Within ML-r2SCAN+rVV10, a gallium (010) contact to arsenene monolayer is found to have an unrelaxed W_sep of 0.92 J m⁻². Within ML-r2SCAN with hybrid band edges, the a-B0.5Ga0.5O0.91N0.39/silicon insulator-semiconductor interface (remark: a learned potential made the glass; this method failed a lab check) is found to have a conduction-band offset ΔE_c (B0.5Ga0.5O0.91N0.39 minus Si) of 1.10 eV.